Rough figures, taken from calculations and perturbed at random

| Crystal | Space group | Case | Functional | Remark | Result |
|---|---|---|---|---|---|
| 3C-SiC | - | Al on Si's site next to B on Si's site | approximate HSE06 | - | 0/-1 ionization level above the VBM 0.54 eV |
| α-quartz SiO2 | - | substitutional P on the Si site and P occupying one Si site side by side | approximate HSE06 | the host may rearrange around P_Si–P_Si(0) | ε(+2/0) − E_V 4.16 eV |
| tetragonal SrTiO3 | - | single Sc atom replacing Ti in the first coordination shell of Mg on the Ti sublattice | approximate HSE06 | sensitive to the host's soft mode; the perfect host can distort, which the reference lacks; Mg_Ti–Sc_Ti(-1) has rearranged away from the named sites; the host may rearrange around Mg_Ti–Sc_Ti(-1) | thermodynamic charge transition level (-1/-3) from the valence band 0.49 eV |
| polar orthorhombic HfO2 | - | Ta on Hf's site next to interstitial H | approximate HSE06 | some electrons of Ta_Hf–H_i(-5) may be the host's own; some electrons of Ta_Hf–H_i(-6) may be the host's own; Ta_Hf–H_i(-6) may not be converged | transition level above valence band (-5/-6) 5.45 eV |
| wurtzite GaN | - | C_N-In_Ga pair | approximate HSE06 | C_N–In_Ga(+5) may not be converged | thermodynamic +5/+3 level above the valence band 0 eV |
| A-type La2O3 | - | first-neighbour pair formed by a vacant O site and an interstitial H atom | approximate HSE06 | - | ε(-2/-3) referenced to the valence band edge 4.57 eV |
| diamond cubic Si | Fd-3m | complex of a V_Si vacancy and a vacant Si site | approximate HSE06 | - | ε(+1/0) referenced to the valence band edge 0.08 eV |
| cuprite (Cu2O) | - | Mg in place of one Cu atom beside Cl at an O site | approximate HSE06 | Cl_O–Mg_Cu can rearrange into a lower defect | thermodynamic +2/+1 level above the valence band 0.81 eV |
| hafnon, HfSiO4 | - | P on Si's site | approximate HSE06 | - | thermodynamic charge transition level (+1/-1) from the valence band 5.36 eV |
| alpha-Al2O3 | R-3c | Hf_Al-Zr_Al complex | approximate HSE06 | - | (0/-1) level measured from the valence band maximum 6.54 eV |
| α-quartz GeO2 | P3121 | N_O-Y_Ge complex | approximate HSE06 | N_O–Y_Ge can rearrange into a lower defect | transition level for -1/-2 relative to the VBM 3.32 eV |
| anatase TiO2 | - | nearest-neighbour configuration of substitutional F on the O site and one Mg atom in place of a host Ti atom | approximate HSE06 | the host may rearrange around F_O–Mg_Ti(+1) | ε(+1/-1) referenced to the valence band edge 0.89 eV |
| bixbyite In2O3 | - | vacant O site adjacent to a single O vacancy | approximate HSE06 | - | ε(+4/+2) − E_V 1.51 eV |
| 2H-WSe2 | P63/mmc | Mo on W's site next to a vacancy of W | approximate HSE06 | - | -2/-3 thermodynamic level (from VBM) 1.14 eV |
| β-Ga2O3 | C2/m | In in place of one Ga atom next to an O interstitial | approximate HSE06 | - | transition level above valence band (0/-2) 2.78 eV |
| Hf0.5Zr0.5O2 in hafnia's polar orthorhombic form, with Hf and Zr in alternate (001) planes | - | substitutional Sc on the Hf sublattice | approximate HSE06 | - | energy of the 0/-1 transition above the valence band top 0.8 eV |